Machine-learning estimates, not calculations

Q: What does estimated DFT-HSE06 give for Sn$_{Si}$–S$_{N}$ in β-trisilicon tetranitride?
A: The binding energy (positive if they attract) (S_N(+1) + Sn_Si(-2) → S_N–Sn_Si(-1)) is 2.31 eV.

Task: estimate the surrogate DFT-HSE06 result for Ge on Zn's site next to a vacancy of Ga in InGaZnO4 (space group P2/m) (an ordered alloy).
Answer: binding energy (positive if they attract) (Ge_Zn(+2) + v_Ga(0) → Ge_Zn–v_Ga(+2)) 0.4 eV

Q: What does estimated DFT-HSE06 give for Li$_{i}$–F$_{O}$ in monoclinic hafnium(IV) oxide?
A: The binding energy (positive if they attract) (F_O(-1) + Li_i(-1) → F_O–Li_i(-2)) is 0.57 eV.

Task: estimate the ML-predicted DFT-HSE06 result for Sn$_{Ge}$–Li$_{Ge}$ in argutite (germanium(IV) oxide).
Answer: binding energy (positive if they attract) (Li_Ge(-1) + Sn_Ge(0) → Li_Ge–Sn_Ge(-1)) 0.22 eV

Q: What does ML-predicted DFT-HSE06 give for H$_{i}$–Be$_{W}$ in 2H-tungsten(IV) sulfide (space group P6$_3$/mmc, hexagonal)?
A: The binding energy (positive if they attract) (Be_W(-2) + H_i(+1) → Be_W–H_i(-1)) is 1.99 eV.

Task: estimate the ML-predicted DFT-HSE06 result for O$_{i}$–Be$_{i}$ in ordered Hf$_{0.5}$Zr$_{0.5}$O$_2$ (space group Pc, monoclinic) (chemically ordered alloy).
Answer: binding energy (positive if they attract) (between neutral defects) 5.35 eV

Task: estimate the ML-predicted DFT-HSE06 result for N$_{i}$–Fe$_{i}$ in rutile tin(IV) oxide.
Answer: binding energy (positive if they attract) (between neutral defects) 1.67 eV

Task: estimate the estimated DFT-HSE06 result for W on La's site next to interstitial Cu in hexagonal La2O3 (space group P-3m1).
Answer: binding energy (positive if they attract) (W_La(-2) + Cu_i(-1) → W_La–Cu_i(-3)) 1.21 eV

Task: estimate the estimated DFT-HSE06 result for H$_{i}$–Cl$_{N}$ in boron nitride (BN) (space group F$\bar{4}$3m, cubic).
Answer: binding energy (positive if they attract) (Fermi level at the valence band's top) -1.16 eV

Task: estimate the surrogate DFT-HSE06 result for Li on Ga's site next to Ta on Ga's site in zinc-blende GaSb (space group F-43m).
Answer: binding energy (positive if they attract) (between neutral defects) 0.14 eV

Task: estimate the ML-DFT-HSE06 result for Mo on La's site next to Zr on Al's site in rhombohedral LaAlO3 (space group R-3c).
Answer: binding energy (positive if they attract) (Mo_La(-2) + Zr_Al(+1) + e⁻ → Mo_La–Zr_Al(-2)) 0.81 eV

Task: estimate the estimated DFT-HSE06 result for Y$_{Si}$–Al$_{Si}$ in zircon-type hafnium(IV) silicate.
Answer: binding energy (positive if they attract) (Al_Si(-1) + Y_Si(-1) → Al_Si–Y_Si(-2)) -0.37 eV

Q: What does ML-predicted DFT-HSE06 give for Li$_{Si}$–Cd$_{Si}$ in alpha-quartz silicon(IV) oxide (space group P3$_2$21, trigonal)?
A: The binding energy (positive if they attract) (Cd_Si(-2) + Li_Si(-3) → Cd_Si–Li_Si(-5)) is -2.82 eV.

Q: What does ML-estimated DFT-HSE06 give for Zn$_{Cd}$–Si$_{Cd}$ in zinc-blende cadmium(II) telluride (space group F$\bar{4}$3m, cubic)?
A: The binding energy (positive if they attract) (between neutral defects) is 0.12 eV.

Q: What does ML-estimated DFT-HSE06 give for Na$_{i}$–C$_{i}$ in 4H-carborundum?
A: The binding energy (positive if they attract) (C_i(-1) + Na_i(+1) → C_i–Na_i(0)) is 1.39 eV.

Task: estimate the estimated DFT-HSE06 result for W$_{In}$–Se$_{O}$ in bixbyite diindium trioxide.
Answer: binding energy (positive if they attract) (Se_O(+2) + W_In(+3) → Se_O–W_In(+5)) -1.54 eV

Task: estimate the ML-predicted DFT-HSE06 result for a vacancy of O next to interstitial K in rutile TiO2 (space group P42/mnm).
Answer: binding energy (positive if they attract) (v_O(0) + K_i(+1) → v_O–K_i(+1)) 0.19 eV

Task: estimate the estimated DFT-HSE06 result for Si on Sc's site next to interstitial Cl in cubic Sc2O3 (space group Ia-3).
Answer: binding energy (positive if they attract) (between neutral defects) 2.57 eV

Q: What does ML-predicted DFT-HSE06 give for interstitial Be next to interstitial Cu in α-Al2O3 (space group R-3c)?
A: The binding energy (positive if they attract) (between neutral defects) is 1.16 eV.

Q: What does ML-estimated DFT-HSE06 give for interstitial Cr next to interstitial Ge in diamond-cubic Ge (space group Fd-3m)?
A: The binding energy (positive if they attract) (Cr_i(+1) + Ge_i(0) → Cr_i–Ge_i(+1)) is 1.18 eV.

Task: estimate the estimated DFT-HSE06 result for Nb on Mg's site next to interstitial Co in MgO (space group Fm-3m).
Answer: binding energy (positive if they attract) (Nb_Mg(0) + Co_i(+1) → Nb_Mg–Co_i(+1)) 0.7 eV

Task: estimate the ML-estimated DFT-HSE06 result for V$_{N}$–Si$_{N}$ in wurtzite aluminium nitride (space group P6$_3$mc, hexagonal).
Answer: binding energy (positive if they attract) (Fermi level at the valence band's top) -2.48 eV

Task: estimate the ML-estimated DFT-HSE06 result for In on Ga's site next to Zn on Ga's site in zinc-blende GaP (space group F-43m).
Answer: binding energy (positive if they attract) (Fermi level at the valence band's top) 0.01 eV

Q: What does ML-estimated DFT-HSE06 give for Cl on N's site next to interstitial Li in wurtzite GaN (space group P63mc)?
A: The binding energy (positive if they attract) (Fermi level at mid-gap) is -0.85 eV.